These calculated values have been blurred a little, so none is exact.

The approximate DFT (r2SCAN) number for the migration barrier for 3D diffusion of Ge migration by the vacancy mechanism in Co (P63/mmc, hcp, on Co's site, paired with a vacancy of Co) is about 0.93 eV.
For S for Si in plane 4 (site 6, with 4 Si as neighbours) at a contact of amorphous Ti0.50Si0.50 on Si, wide sample 8, the electron injection barrier shift at the approximate r2SCAN (VASP, relaxed) level of theory is about -0.39 eV.
With the approximate DFT (r2SCAN) functional, the segregation energy at the most favorable site for In dissolved in Cu at 650 K works out to -1.2 eV.
The approximate hybrid DFT (HSE06) interfacial segregation energy relative to bulk In0.5Al0.5As for In0.5Al0.5As on InP(001) with F incorporated interstitially at the interface (sheet concentration of 1.43×10¹⁴ atoms/cm²) is about 0.01 eV.
Turning to a defect pair of a Zr-for-In substitution and a W-for-In substitution in bixbyite diindium trioxide, the approximate hybrid DFT (HSE06) binding energy (positive if bound) for Fermi level in the middle of the gap amounts to -0.98 eV.
